# Machine-learning estimates for known or invented materials (not simulated directly)

Calculations on Co on Zn's site in Ag2ZnSiTe4 (I-4) (in the growth that favours it most) with ML-r2SCAN+rVV10 with HSE06 band edges (remark: further charges may be stable) yield a ΔEf(q = +2) with the Fermi energy at the VBM of 1.5 eV.
With ML-r2SCAN with HSE06 band edges, we obtain for In on Al's site in SbAl3(InO3)4 (R32) (in the growth that favours it most) (remark: further charges may be stable) a ΔEf(q = +2) with the Fermi energy at the VBM of 0.8 eV.
Calculations on Ag vacancy in TlAgZrSe3 (P21/m) (in the growth that favours it most) with ML-r2SCAN+rVV10 with HSE06 band edges (remark: further charges may be stable) yield a ΔEf(q = +2) with the Fermi energy at the VBM of 1.1 eV.
Calculations on Nb on Bi's site in BiNbO4 (Pnna) (in the growth that favours it most) with ML-r2SCAN with HSE06 band edges (remark: further charges may be stable) yield a ΔEf(q = +2) with the Fermi energy at the VBM of -3.5 eV.
With ML-r2SCAN with HSE06 band edges, we obtain for substitutional lithium on the calcium site (LiCa) in Ca2SrN2 (P-3m1) (under the most favorable growth conditions for the defect) (remark: further charges may be stable) a ΔEf(q = +2) with the Fermi energy at the VBM of 1.0 eV.
With ML-r2SCAN with HSE06 band edges, we obtain for a beryllium-on-tantalum antisite defect (BeTa) in Ta24BeBa5O66 (P1) (under the most favorable growth conditions for the defect) (remark: further charges may be stable) a ΔEf(q = +2) with the Fermi energy at the VBM of 2.2 eV.
Calculations on N on O's site in Sr2YTaO6 (P21/c) (in the growth that favours it most) with ML-r2SCAN with HSE06 band edges (remark: further charges may be stable) yield a ΔEf(q = +2) with the Fermi energy at the VBM of -1.6 eV.
With ML-r2SCAN+rVV10 with HSE06 band edges, we obtain for a tellurium-on-zinc antisite defect (TeZn) in Zn3Te2S (Cc) (under the most favorable growth conditions for the defect) (remark: further charges may be stable) a ΔEf(q = +2) with the Fermi energy at the VBM of 1.1 eV.
With ML-r2SCAN+rVV10 with HSE06 band edges, we obtain for Cr on Mg's site in MgZnTe2 (I-42d) (in the growth that favours it most) (remark: further charges may be stable) a ΔEf(q = +2) with the Fermi energy at the VBM of 0.6 eV.
Calculations on substitutional antimony on the sulfur site (SbS) in Ag3PS4 (Pmn2_1) (under the most favorable growth conditions for the defect) with ML-r2SCAN with HSE06 band edges (remark: further charges may be stable) yield a ΔEf(q = +2) with the Fermi energy at the VBM of 1.6 eV.
Calculations on N on Sn's site in ZnSnO3 (R3c) (in the growth that favours it most) with ML-r2SCAN with HSE06 band edges (remark: further charges may be stable) yield a ΔEf(q = +2) with the Fermi energy at the VBM of 3.1 eV.
Calculations on Ti on Nb's site in Ba2TmNbO6 (Fm-3m) (in the growth that favours it most) with ML-r2SCAN with HSE06 band edges (remark: further charges may be stable) yield a ΔEf(q = +2) with the Fermi energy at the VBM of -0.7 eV.
With ML-r2SCAN with HSE06 band edges, we obtain for a magnesium-on-phosphorus antisite defect (MgP) in MgP4O11 (P2_1/c) (under the most favorable growth conditions for the defect) (remark: further charges may be stable) a ΔEf(q = +2) with the Fermi energy at the VBM of 2.1 eV.
With ML-r2SCAN with HSE06 band edges, we obtain for a silicon vacancy defect (VSi) in ZnMn2SiSe4 (I-42m) (under the most favorable growth conditions for the defect) (remark: further charges may be stable) a ΔEf(q = +2) with the Fermi energy at the VBM of 1.3 eV.
Calculations on substitutional nitrogen on the sulfur site (NS) in SnS2 (P-3m1) (under the most favorable growth conditions for the defect) with ML-r2SCAN+rVV10 with HSE06 band edges (remark: further charges may be stable) yield a ΔEf(q = +2) with the Fermi energy at the VBM of 1.8 eV.
With ML-r2SCAN with HSE06 band edges, we obtain for substitutional iron on the aluminum site (FeAl) in AlLaO3 (R-3c) (under the most favorable growth conditions for the defect) (remark: further charges may be stable) a ΔEf(q = +2) with the Fermi energy at the VBM of -2.0 eV.
Calculations on a selenium-on-germanium antisite defect (SeGe) in GeSb4Se8 (F-43m) (under the most favorable growth conditions for the defect) with ML-r2SCAN+rVV10 with HSE06 band edges (remark: further charges may be stable) yield a ΔEf(q = +2) with the Fermi energy at the VBM of 0.8 eV.
With ML-r2SCAN+rVV10 with HSE06 band edges, we obtain for substitutional arsenic on the selenium site (AsSe) in InSiSe3 (C2/m) (under the most favorable growth conditions for the defect) (remark: further charges may be stable) a ΔEf(q = +2) with the Fermi energy at the VBM of 0.9 eV.
Calculations on Cd vacancy in CdTe (P63mc) (in the growth that favours it most) with ML-r2SCAN with HSE06 band edges (remark: further charges may be stable) yield a ΔEf(q = +2) with the Fermi energy at the VBM of 1.7 eV.
Calculations on Zn on S's site in MgZn4S5 (I-4) (in the growth that favours it most) with ML-r2SCAN+rVV10 with HSE06 band edges (remark: further charges may be stable) yield a ΔEf(q = +2) with the Fermi energy at the VBM of -0.9 eV.
Calculations on substitutional praseodymium on the erbium site (PrEr) in TiEr2S5 (Pnma) (under the most favorable growth conditions for the defect) with ML-r2SCAN with HSE06 band edges (remark: further charges may be stable) yield a ΔEf(q = +2) with the Fermi energy at the VBM of 0.8 eV.
With ML-r2SCAN with HSE06 band edges, we obtain for a barium vacancy defect (VBa) in TiBaO3 (C222_1) (under the most favorable growth conditions for the defect) (remark: further charges may be stable) a ΔEf(q = +2) with the Fermi energy at the VBM of 2.2 eV.
With ML-r2SCAN with HSE06 band edges, we obtain for substitutional selenium on the oxygen site (SeO) in AlInO3 (R32) (under the most favorable growth conditions for the defect) (remark: further charges may be stable) a ΔEf(q = +2) with the Fermi energy at the VBM of 0.7 eV.
With ML-r2SCAN with HSE06 band edges, we obtain for an arsenic-on-indium antisite defect (AsIn) in GaIn7SbAs7 (Pmmm) (under the most favorable growth conditions for the defect) (remark: further charges may be stable) a ΔEf(q = +2) with the Fermi energy at the VBM of 1.0 eV.